Predictions of a model fitted to DFT for real and hypothetical materials (not first-principles results):

## amorphous Al52As48 oxynitride with 17% N
an ML model of a learned potential results
dens.: 3.57 g cm⁻³

## amorphous antimony-tellurium-sulfur (27 at.% Sb, 24 at.% Te and 49 at.% S)
an ML model of a learned potential results
dens.: 4.49 g cm⁻³

## amorphous tantalum-germanium-tellurium (9 at.% Ta, 4 at.% Ge and 87 at.% Te)
an ML model of a learned potential results
dens.: 5.71 g cm⁻³

## amorphous Si₃₄.₆Sr₁.₈O₄₉N₁₄.₆
an ML model of a learned potential results
dens.: 2.57 g cm⁻³

## amorphous germanium-silicon-arsenic-tellurium (42 at.% Ge, 11 at.% Si, 21 at.% As and 26 at.% Te)
an ML model of a learned potential results
dens.: 4.88 g cm⁻³

## amorphous Ta₂₇.₉Mg₄.₂O₅₅.₇N₁₂.₂
an ML model of a learned potential results
dens.: 6.09 g cm⁻³

## amorphous Ta70Y18Al12 oxynitride with 36% N
an ML model of a learned potential results
dens.: 6.09 g cm⁻³

## amorphous La₂₁.₆Si₁₃.₃Mg₃O₆₂
an ML model of a learned potential results
dens.: 4.98 g cm⁻³

## amorphous Si₃₁.₇Mg₅.₉Y₂O₃₆.₉N₂₃.₆
an ML model of a learned potential results
dens.: 2.83 g cm⁻³

## amorphous Y₁₄Al₁₃.₃Si₁₀.₆O₆₂.₁
an ML model of a learned potential results
dens.: 3.68 g cm⁻³

## amorphous Si₂₉.₉La₅.₁Al₁.₅O₅₁.₅N₁₂.₁
an ML model of a learned potential results
dens.: 3.07 g cm⁻³

## amorphous arsenic-antimony-tellurium-selenium (16 at.% As, 3 at.% Sb, 8 at.% Te and 73 at.% Se)
an ML model of a learned potential results
dens.: 4.42 g cm⁻³

## amorphous Y38S31Sc31 oxide
an ML model of a learned potential results
dens.: 4.12 g cm⁻³

## amorphous As69Ti31 oxide
an ML model of a learned potential results
dens.: 3.73 g cm⁻³

## amorphous Si97Ti3 oxynitride with 12% N
an ML model of a learned potential results
dens.: 2.33 g cm⁻³

## amorphous Mg₂₅.₉Al₁₁.₄Si₆.₆O₅₆.₁
an ML model of a learned potential results
dens.: 2.83 g cm⁻³

## amorphous germanium-silicon-selenium-sulfur (13 at.% Ge, 49 at.% Si, 32 at.% Se and 6 at.% S)
an ML model of a learned potential results
dens.: 3.47 g cm⁻³

## amorphous Si52Sr43Ti5 oxynitride with 27% N
an ML model of a learned potential results
dens.: 3.58 g cm⁻³

## amorphous Sb69Al24Ti7 oxide
an ML model of a learned potential results
dens.: 4.18 g cm⁻³

## amorphous Si₁₈.₆Ta₉.₃Ti₂.₂Al₁.₉O₆₇.₉
an ML model of a learned potential results
dens.: 3.64 g cm⁻³

## amorphous germanium-silicon-tellurium-selenium (28 at.% Ge, 20 at.% Si, 10 at.% Te and 42 at.% Se)
an ML model of a learned potential results
dens.: 4.03 g cm⁻³

## amorphous Ta36La36Al28 oxide
an ML model of a learned potential results
dens.: 6.09 g cm⁻³

## amorphous GaS₄
an ML model of a learned potential results
dens.: 2.49 g cm⁻³

## amorphous Se63Ta34Al3 oxynitride with 6% N
an ML model of a learned potential results
dens.: 4.78 g cm⁻³